ML-r²SCAN+rVV10 with HSE06 band edges gives 1L-BiOCl supported on Sc(101̄0) (remark: this method failed a lab check) an n-type barrier height of 0.46 eV.
ML-r²SCAN+rVV10 with HSE06 band edges gives monolayer Bi2Se3 on Pd(100) (remark: this method failed a lab check) an n-type barrier height of -0.47 eV.
ML-r²SCAN+rVV10 with HSE06 band edges gives 1L-ZrSe₃ supported on In(101) (remark: this method failed a lab check) an n-type barrier height of 0.36 eV.
ML-r²SCAN+rVV10 with HSE06 band edges gives 1L-GaSe supported on W(100) (remark: this method failed a lab check) an n-type barrier height of 1.70 eV.
ML-r²SCAN+rVV10 with HSE06 band edges gives monolayer PdS2 on Rh(110) (remark: this method failed a lab check) an n-type barrier height of 0.87 eV.
ML-r²SCAN+rVV10 with HSE06 band edges predicts that monolayer WSi2N4 on Ca2N (remark: this method failed a lab check) has an n-type barrier height of 0.20 eV.
ML-r²SCAN+rVV10 with HSE06 band edges predicts that 1L-BiOI supported on TaSe₂ (remark: this method failed a lab check) has an n-type barrier height of 0.76 eV.
ML-r²SCAN+rVV10 with HSE06 band edges predicts that 1L-GaTe supported on Ni(100) (remark: this method failed a lab check) has an n-type barrier height of 0.76 eV.
ML-r²SCAN+rVV10 with HSE06 band edges gives 1L-Bi₂Se₃ supported on Zn(101̄0) (remark: this method failed a lab check) an n-type barrier height of -0.78 eV.
ML-r²SCAN+rVV10 with HSE06 band edges gives monolayer HfSe2 on Ta(110) (remark: this method failed a lab check) an n-type barrier height of 0.30 eV.
ML-r²SCAN+rVV10 with HSE06 band edges predicts that 1L-SnSe supported on Tl(0001) (remark: this method failed a lab check) has an n-type barrier height of 0.46 eV.
ML-r²SCAN+rVV10 with HSE06 band edges predicts that 1L-PdSe₂ supported on Os(0001) (remark: this method failed a lab check) has an n-type barrier height of 1.10 eV.
ML-r²SCAN+rVV10 with HSE06 band edges gives monolayer TiS3 on ZrSiSe (remark: this method failed a lab check) an n-type barrier height of 0.35 eV.
ML-r²SCAN+rVV10 with HSE06 band edges gives 1L-MoTe₂ supported on Ag(100) (remark: this method failed a lab check) an n-type barrier height of 0.47 eV.
ML-r²SCAN+rVV10 with HSE06 band edges gives 1L-Sb₂Te₃ supported on Pd(110) (remark: this method failed a lab check) an n-type barrier height of 0.07 eV.
ML-r²SCAN+rVV10 with HSE06 band edges predicts that 1L-h-BN supported on Ru(101̄1) (remark: this method failed a lab check) has an n-type barrier height of 2.41 eV.
ML-r²SCAN+rVV10 with HSE06 band edges gives 1L-Bi₂Te₃ supported on Pt(100) (remark: this method failed a lab check) an n-type barrier height of -0.44 eV.
ML-r²SCAN+rVV10 with HSE06 band edges predicts that monolayer WSSe (S side down) on Os(0001) (remark: this method failed a lab check) has an n-type barrier height of 0.65 eV.
ML-r²SCAN+rVV10 with HSE06 band edges gives monolayer α-In2Se3 (tetrahedral In down) on Sn(100) (remark: this method failed a lab check) an n-type barrier height of 0.28 eV.
ML-r²SCAN+rVV10 with HSE06 band edges gives 1L-antimonene supported on Ti(0001) (remark: this method failed a lab check) an n-type barrier height of 0.84 eV.
ML-r²SCAN+rVV10 with HSE06 band edges gives monolayer WSi2N4 on Rh(110) (remark: this method failed a lab check) an n-type barrier height of 0.72 eV.
ML-r²SCAN+rVV10 with HSE06 band edges gives 1L-SnSe supported on 1T-TaSe₂ (remark: this method failed a lab check) an n-type barrier height of 1.45 eV.
ML-r²SCAN+rVV10 with HSE06 band edges predicts that monolayer MoS2 on Ta2Se (remark: this method failed a lab check) has an n-type barrier height of 0.15 eV.
ML-r²SCAN+rVV10 with HSE06 band edges predicts that monolayer PtTe2 on AuAl2(111) (remark: this method failed a lab check) has an n-type barrier height of 0.79 eV.